Formula  Method  Rigid work of separation [J/m²]
1L ZrNCl on a Sn (101) electrode  ML-r²SCAN+rVV10  0.3
1L MoS2 on a Tl (0001) electrode  ML-r²SCAN+rVV10  0.5
1L PtS2 on a TaN (100) electrode  ML-r²SCAN+rVV10  2.9
1L ZrS2 on a ZrSiSe electrode  ML-r²SCAN+rVV10  0.3
monolayer SnSe2 on NiTe2  ML-r²SCAN+rVV10  0.3
monolayer PbI2 on In(001)  ML-r²SCAN+rVV10  0.2
monolayer MoTe2 on VTe2  ML-r²SCAN+rVV10  0.3
1L ZrNCl on an Ag (111) electrode  ML-r²SCAN+rVV10  0.4
1L ZrS2 on a Bi (0001) electrode  ML-r²SCAN+rVV10  0.3
1L GaTe on an Ag (111) electrode  ML-r²SCAN+rVV10  0.6
1L BiOBr on a NiTe2 electrode  ML-r²SCAN+rVV10  0.2
monolayer SnS2 on Al(100)  ML-r²SCAN+rVV10  7.5
1L InSe on an AuAl2 (111) electrode  ML-r²SCAN+rVV10  0.5
1L PdSe2 on a CoSi2 (110) electrode  ML-r²SCAN+rVV10  2.5
1L PtSe2 on an AuIn2 (111) electrode  ML-r²SCAN+rVV10  0.6
1L BiOCl on a Re (0001) electrode  ML-r²SCAN+rVV10  0.5
1L antimonene on a Tl (0001) electrode  ML-r²SCAN+rVV10  0.5
1L SnS on a Re (0001) electrode  ML-r²SCAN+rVV10  2.7
1L PtS2 on a CoSi2 (111) electrode  ML-r²SCAN+rVV10  0.6
1L PdS2 on an Ag (111) electrode  ML-r²SCAN+rVV10  0.8
1L WSe2 on a NbN (100) electrode  ML-r²SCAN+rVV10  0.9
1L GaS on a Bi (01-12) electrode  ML-r²SCAN+rVV10  0.3
1L ZrNCl on a Sn (100) electrode  ML-r²SCAN+rVV10  0.3
1L MoS2 on a Ti (0001) electrode  ML-r²SCAN+rVV10  3.0
monolayer GeS on Pt(100)  ML-r²SCAN+rVV10  3.1
1L ZrS2 on a Rh (110) electrode  ML-r²SCAN+rVV10  2.4
monolayer MoSe2 on CuZn(110)  ML-r²SCAN+rVV10  0.7
monolayer HfS2 on Cu3Au(111)  ML-r²SCAN+rVV10  0.8
monolayer WSSe (Se side down) on In(101)  ML-r²SCAN+rVV10  0.4
1L WS2 on a Rh (100) electrode  ML-r²SCAN+rVV10  1.7
1L ZrSe2 on a Cu (111) electrode  ML-r²SCAN+rVV10  1.0
1L MoSi2N4 on a Sb (01-12) electrode  ML-r²SCAN+rVV10  0.3